Machine-learning estimates, not calculations

Calculations on CdS (0001)A (P6_3mc) covered by Rh (111) (Fm-3m) with surrogate r2SCAN+rVV10 (remark: this method failed a lab check: work of separation) yield a work of separation of 2 J/m².
With surrogate r2SCAN+rVV10, we obtain for P (010) (Cmce) covered by NiBr2 (0001) (R-3m) a work of separation of 0.3 J/m².
With surrogate r2SCAN+rVV10, we obtain for R3m NiS(11-20) on I41/amd Mo2N(100) a work of separation of 2.4 J/m².
With surrogate r2SCAN+rVV10, we obtain for Fe2B (001) (I4/mcm) covered by V3Sn (100) (Pm-3n) a work of separation of 5.1 J/m².
Calculations on SmSI (0001) (R-3m) covered by BeTe (111)A (F-43m) with surrogate r2SCAN+rVV10 yield a work of separation of 0.4 J/m².
With surrogate r2SCAN+rVV10, we obtain for Nb3Te (100) (Pm-3n) covered by LiTl (100) (Pm-3m) a work of separation of 2.1 J/m².
With surrogate r2SCAN+rVV10, we obtain for Rb2HgO2 (001) (I4/mmm) covered by BeO (10-10) (P6_3mc) a work of separation of 0.3 J/m².
Calculations on NbRu (101) (P4/mmm) covered by Nb5Se4 (110) (I4/m) with surrogate r2SCAN+rVV10 yield a work of separation of 2.3 J/m².
With surrogate r2SCAN+rVV10, we obtain for SiC (110) (F-43m) covered by Ni3B (010) (Pnma) (remark: this method failed a lab check: work of separation) a work of separation of 4.5 J/m².
With surrogate r2SCAN+rVV10, we obtain for CuAl (001) (C2/m) covered by NbRh3 (100) (Pm-3m) a work of separation of 4.3 J/m².
With surrogate r2SCAN+rVV10, we obtain for Fm-3m Au(100) on Pnma CsPbBr3(010) (remark: this method failed a lab check: work of separation) a work of separation of 0.7 J/m².
With surrogate r2SCAN+rVV10, we obtain for P63/mcm Ti5Si3(10-10) on R-3m RbHoSe2(10-14) (remark: this method failed a lab check: work of separation) a work of separation of 1.5 J/m².
With surrogate r2SCAN+rVV10, we obtain for P63/mmc Os(10-10) on Pm-3m LaPb3(111) a work of separation of 2.9 J/m².
With surrogate r2SCAN+rVV10, we obtain for CsPbBr3 (010) (Pnma) covered by AlTi4N3 (0001) (P6_3/mmc) (remark: this method failed a lab check: work of separation) a work of separation of 2 J/m².
With surrogate r2SCAN+rVV10, we obtain for SrTe (100) (Fm-3m) covered by YPtSb (110) (F-43m) a work of separation of 0.7 J/m².
Calculations on Mo (111) (Im-3m) covered by Nb3B4 (001) (Immm) with surrogate r2SCAN+rVV10 yield a work of separation of 4.6 J/m².